ML-HSE predicts that the (01$\bar{1}$2) surface plane of rhombohedral LaLi$_{2}$CsI$_{6}$ (R$\bar{3}$) (from the bulk band edges) has an ionization potential of 6.91 eV. ML-r2SCAN with HSE06 band edges gives ZrRuSi on AlGaAs2(001) (remark: this method failed a lab check) an electron barrier of 0.84 eV. ML-r2SCAN with hybrid band edges gives 1L MoTe$_{2}$ covered by Sc$_{0.6}$Mg$_{0.4}$O$_{1.3}$ (remark: a learned potential made the glass; this method failed a lab check) an electron barrier of 2.64 eV. ML-r2SCAN+rVV10 with HSE06 band edges gives orthorhombic Ca$_{3}$SiO(001) with a rhombohedral Sb(0001) overlayer (remark: this method failed a lab check) an electron barrier of 0.76 eV.